Machine-learning estimates, not calculations

wurtzite ZnO, Te on O's site next to interstitial F by estimated HSE06 → binding energy with pair and constituents neutral 1.01 eV
monoclinic ZrO2 (space group P21/c), nearest-neighbour pair of La on the Zr sublattice and the Cd-on-Zr substitution by ML-predicted HSE06 → binding energy with pair and constituents neutral 1.04 eV
4H-SiC, one Cr atom in an interstitial position in the first coordination shell of O substituting for C by ML-predicted HSE06 → binding energy with the Fermi level at the valence band's top -1.83 eV
rutile TiO2, first-neighbour pair formed by one Cl atom in an interstitial position and Y substituting for Ti by estimated HSE06 → pair binding energy at total charge -2 0.25 eV